Estimates for ideal, clean interfaces

| formula | method | work of separation [J m⁻²] |
|---|---|---|
| hexagonal NbN(10-12) on hexagonal WB2(10-12) | ML-r2SCAN+rVV10 | 3.74 |
| hexagonal Ru(10-10) on rock-salt ThSe(100) | ML-r2SCAN+rVV10 | 3.62 |